Provenance: each value below was estimated by a machine-learned model emulating the named method, and none was calculated or measured. Some random noise has been added.

The predicted relaxed work of separation (cost per unit area of detaching the film, with the impurity on the more favourable face) for C-terminated antiperovskite-structured Ti3AlC(111) covered first with H at 0.29 monolayer coverage and then with Ta(110) (remark: this method has passed no lab check, and failed one on pairs that react), using surrogate r2SCAN+rVV10, is about 5.0 J m-2.
The table lists the surrogate r2SCAN+rVV10 relaxed work of adhesion for the Al(001)/Al2O3(0001) (corundum type) interface after the addition of 6.1 atoms/nm² of Zr (remark: this method failed a lab check: a work of adhesion's change between two substrates) as 1.92 J m-2.
For TiN(001)/WC-terminated ζ-Fe2N-structured W2C(110) with 7.5 atoms of Zr per square nanometre between film and substrate (remark: not checked against measurements), the work of separation after relaxation expected from surrogate r2SCAN is 1.3 J m-2.
Using surrogate r2SCAN, we find that the interfacial work of separation for Ga(010) on orthorhombic perovskite-structured CaTiO3(001) with 12.1 F atoms per square nanometre trapped beneath the film (remark: not checked against measurements) is 1.03 J m-2.
Result for Ir(001) deposited over B at an areal density of 7.9 nm^-2 on zircon-structured YVO4(100) (remark: not checked against measurements), surrogate r2SCAN level, interfacial work of separation: 0.60 J m-2.
Modelling the interface between NiAl(110) and anti-CdI2-structured Ta2C(01-12) containing 8.8 atoms of F per square nanometre (remark: this method has passed no lab check, and failed one on pairs that react) with surrogate r2SCAN+rVV10, one finds that the separation energy per unit area (after relaxation, impurity kept on the side that minimizes the energy) is 1.1 J m-2.
